Sr2AuSbO6 [I4/mmm], at 300 K / ML-r2SCAN+U / median mean free path of heat-carrying phonons: 10 nm
ZnNi5Au6 [Immm, No. 71] / ML-r2SCAN meta-GGA / imaginary part of the dielectric function at 633 nm: 17
BaCaLa2Ni [P4/mmm] / ML-r2SCAN meta-GGA / smallest principal value of unscreened ħω_p: 2.5 eV
ScNbVO6 [P42nm] / ML-r2SCAN+U / splitting between the top valence band and the next same-spin band: 0.00 eV
Y11P3SeS9 [Pmma, No. 51] / ML-r2SCAN meta-GGA / localized surface plasmon resonance quality factor −ε1/ε2 at 633 nm: 0.0
ThRh [Cmcm] / ML-r2SCAN meta-GGA / bulk modulus (K): 121 GPa
Ti4Cu3Pt2 [C2/m, No. 12] / ML-r2SCAN meta-GGA / logarithmic derivative of the magnetic moment with respect to volume: 1.5
Au2Zn [I4/mmm, No. 139] / ML-r2SCAN meta-GGA / mean interband ε″ (800–2500 nm): 22